Estimated by a model fitted to DFT

hexagonal Sc₅Ge₃ (101̄0) with a hexagonal Ti₂InN (0001) overlayer
functional: estimated r2SCAN+rVV10
work of separation: 3.8 J/m²